Machine-learned estimates follow: all values approximate what the named method would give, and none is a calculation or measurement. Some random noise has been added.

With exchange and correlation described by ML-estimated hybrid DFT (HSE06), the binding energy for neutral pair from neutral constituents (> 0 is attractive) for Ga on In's site next to interstitial Ta in bixbyite In2O3 (Ia-3) is about 1.1 eV.
The value we adopt for the ML-estimated hybrid DFT (HSE06) E_bind (neutral defects, positive if bound) of a vacancy of Zr next to W on Zr's site in ZrSiO4 (I41/amd) is about 3.95 eV.
What does ML-estimated hybrid DFT (HSE06) give for the binding energy (positive if they attract) (between neutral defects) of Cd_W-Ru_W in 2H-tungsten diselenide? 1.5 eV.
For a complex of an added Ru atom on top of the layer and Sc on the Mo sublattice at nearest-neighbour separation in ML MoSe2 (remark: all defects neutral), the ML-estimated hybrid DFT (HSE06) pair binding energy is about 1.8 eV.
The value we adopt for the ML-estimated hybrid DFT (HSE06) binding energy of the complex for neutral pair from neutral constituents (positive = bound) of a Cl-on-O substitution next to a Br-on-O substitution in cassiterite (SnO2) is 0.1 eV.
With the ML-estimated hybrid DFT (HSE06) functional, the association energy (positive = bound) for neutral defects for the Sb_{Zn}-Nb_{In} associate in IGZO (P2/m, ordered alloy) works out to about 0.44 eV.
Estimated E<sub>bind</sub> (neutral defects, energy cost of separating the pair) for the lithium-silicon pair (Li<sub>i</sub>–Si<sub>Al</sub>) in 2H-aluminum nitride (ML-estimated hybrid DFT (HSE06)): about 0.96 eV.
System: Br on As's site next to Y on In's site in CuAu-I ordered InGaAs2 (P-4m2, an ordered alloy); functional: ML-estimated hybrid DFT (HSE06); binding energy (positive if they attract) (between neutral defects): 0.62 eV.
